To the reader: each result here is what a machine-learned model estimates the named functional would give, not a calculation or measurement. Some random noise has been added.

The complex binding energy (neutral defects, energy released on pairing) for Ni on Ge's site next to Te on Ge's site in diamond-cubic Ge (Fd-3m), according to surrogate HSE06, is 1.91 eV.
The surrogate r2SCAN interfacial work of separation for Bi(0001) bonded to La2O3(0001) with a sheet density of 1.3e15 F atoms per cm² in between (remark: not checked against measurements) is 1.4 J/m^2.
For the binding energy Eb (neutral defects, positive if bound) for N on O's site next to interstitial H in HfO2 (Pca21), the surrogate HSE06 value is 4.6 eV.
For the pair binding energy (neutral defects, energy released on pairing) for interstitial Cr next to interstitial Ni in Si2N2O (Cmc21), the surrogate HSE06 value is about 1.8 eV.
As for NiAl(110) deposited over Ti at 0.25 monolayer coverage on HfN(001) (remark: this method has passed no lab check, and failed one on pairs that react), the work of adhesion (energy per area to part the interface into relaxed surfaces, leaving the impurity where the energy is lower) with surrogate r²SCAN+rVV10 comes out at 3.3 J/m^2.
In the surrogate HSE06 description of a nearest-neighbor Agᵢ–Hfᵢ pair in theta-alumina, the binding energy Eb (neutral pair from neutral constituents, energy released on pairing) is about -0.1 eV.
Density functional theory with surrogate HSE06 puts the association energy (positive = bound) for neutral defects for the bromine-tantalum pair (Br_{N}–Taᵢ) in c-boron nitride at 0.6 eV.
For a complex of a single P atom replacing Mo and the Cu adatom at nearest-neighbour separation in 1L MoTe2, we find the surrogate HSE06 neutral-pair binding energy (positive when the pair is more stable than its separate neutral parts) to be about 2.5 eV.
The surrogate r2SCAN result for the bulk-to-interface segregation energy of one Au atom in an interstitial position where Cd meets Si(110) (remark: an idealized interface) is about -2.94 eV.
This section concerns Nb on Ge's site next to interstitial Sc in zinc-blende SiGe (F-43m, an ordered alloy), whose binding energy (positive if they attract) (between neutral defects) in surrogate HSE06 is 1.7 eV.
This section concerns Mg substituting for Si at the plane of contact between Al0.6Si0.4O1.7 and Si(001) (remark: an idealized interface; a learned potential made the glass), whose segregation energy (final minus initial energy as the dopant leaves the semiconductor interior for the best interface site) in surrogate r2SCAN is -2.6 eV.
